VSb2/F-terminated diamond(110) / ML-r2SCAN with HSE06 band edges (remark: this method failed a lab check) / electron barrier 0.95 eV